Estimates for ideal, clean interfaces

W(110) on Mg-ended MgB2(0001) (aluminium diboride structure); ML-predicted r2SCAN+rVV10 (remark: this method has passed no lab check, and failed one on pairs that react); work of separation: 3.2 J/m²
Ba(110)/TiB(101) (FeB type) interface; ML-predicted r2SCAN+rVV10 (remark: this method has passed no lab check, and failed one on pairs that react); work of separation: 2 J/m²
W(100) (Pm-3n) deposited on Hf2Te(100) (C2/m); ML-predicted r2SCAN+rVV10; work of separation: 3.1 J/m²
Pm-3m TiRu(100) on P-4m2 AlInP2(100) [zincblende (110)]; ML-predicted r2SCAN+rVV10 (remark: this method failed a lab check: work of separation); work of separation: 3.3 J/m²
YGe3(001) (Cmcm) deposited on RbSmS2(0001) (R-3m); ML-predicted r2SCAN+rVV10 (remark: this method failed a lab check: work of separation); work of separation: 0.3 J/m²
Ga2O3(100) (C2/m) deposited on CaUO4(01-12) (R-3m); ML-predicted r2SCAN+rVV10; work of separation: 0.8 J/m²
GeSe(100) (Pnma) deposited on Ho2O2Se(0001) (P-3m1); ML-predicted r2SCAN+rVV10; work of separation: 0.4 J/m²
CuGaSe2(101) (I-42d) deposited on BeS(110) (F-43m); ML-predicted r2SCAN+rVV10; work of separation: 0.2 J/m²
LaRu2(100) (Fd-3m) deposited on Nb(100) (Im-3m); ML-predicted r2SCAN+rVV10; work of separation: 4.5 J/m²
Sr(001)/Nb-terminated Nb2AlC(0001) (211 MAX type) interface; ML-predicted r2SCAN+rVV10 (remark: this method has passed no lab check, and failed one on pairs that react); work of separation: 1.9 J/m²
Al(111) (Fm-3m) deposited on YGa2(10-11) (P6/mmm); ML-predicted r2SCAN+rVV10; work of separation: 1.8 J/m²
Ta3Al2C(110) (P4132) deposited on Nb3Si2(100) (P4/mbm); ML-predicted r2SCAN+rVV10; work of separation: 4.2 J/m²
ScF3(100) (Pm-3m) deposited on BaZrN2(001) (P4/nmm); ML-predicted r2SCAN+rVV10; work of separation: 0.4 J/m²
F-43m ScPtSb(110) on F-43m GaN(110); ML-predicted r2SCAN+rVV10; work of separation: 2 J/m²
Pt2Ge(10-10) (P-62m) deposited on RbNdSe2(10-11) (R-3m); ML-predicted r2SCAN+rVV10 (remark: this method failed a lab check: work of separation); work of separation: 0.9 J/m²
Cu2ZnSnSe4(100) (I-4) deposited on CaSnO3(010) (Pnma); ML-predicted r2SCAN+rVV10; work of separation: 0.5 J/m²
Ag2SiO3(001) (P212121) deposited on BAsO4(100) (I-4); ML-predicted r2SCAN+rVV10; work of separation: 1.6 J/m²
P4mm BaTiO3(100) on Pnma BiCuS2(001); ML-predicted r2SCAN+rVV10; work of separation: 0.6 J/m²
TaS2(0001) (P63/mmc) deposited on CdSnAs2(110) (I-42d); ML-predicted r2SCAN+rVV10 (remark: this method failed a lab check: work of separation); work of separation: 0.4 J/m²
P63/mmc Zr3Al3C5(0001) on P-3m1 Ag2BaS2(0001); ML-predicted r2SCAN+rVV10 (remark: this method failed a lab check: work of separation); work of separation: 1.3 J/m²
PdGe(111) (Pnma) deposited on LaSn3(100) (Pm-3m); ML-predicted r2SCAN+rVV10; work of separation: 2.1 J/m²
TiTe2(0001) (P-3m1) deposited on Yb(111) (Fm-3m); ML-predicted r2SCAN+rVV10; work of separation: 1.9 J/m²
CaAg(001) (Cmcm) deposited on Sb2Se3(100) (Pnma); ML-predicted r2SCAN+rVV10 (remark: this method failed a lab check: work of separation); work of separation: 1.4 J/m²
MgB2(0001) (P6/mmm) deposited on CuI(111)B (F-43m); ML-predicted r2SCAN+rVV10 (remark: this method failed a lab check: work of separation); work of separation: 0.8 J/m²
Er(10-11) (P63/mmc) deposited on BaTiF6(11-20) (R-3m); ML-predicted r2SCAN+rVV10 (remark: this method failed a lab check: work of separation); work of separation: 2.5 J/m²
SrAg5(10-10) (P6/mmm) deposited on NbN(10-10) (P-6m2); ML-predicted r2SCAN+rVV10; work of separation: 1.9 J/m²
ThS2(001) (Pnma) deposited on SrF2(111) (Fm-3m); ML-predicted r2SCAN+rVV10; work of separation: 0.9 J/m²
NiSb(10-10) (P63/mmc) deposited on YP(100) (Fm-3m); ML-predicted r2SCAN+rVV10; work of separation: 0.8 J/m²
Rh(111) on Al2SiO5(001) (andalusite structure); ML-predicted r2SCAN+rVV10 (remark: this method failed a lab check: a work of adhesion's change between two substrates); work of separation: 1.1 J/m²
CoGe2(201) (Cmce) deposited on MgAu(110) (Pm-3m); ML-predicted r2SCAN+rVV10; work of separation: 1.8 J/m²
Os(10-10) (P63/mmc) deposited on LaZn(111) (Pm-3m); ML-predicted r2SCAN+rVV10; work of separation: 3.8 J/m²
TiC(100) (Fm-3m) deposited on YMg(100) (Pm-3m); ML-predicted r2SCAN+rVV10; work of separation: 2.3 J/m²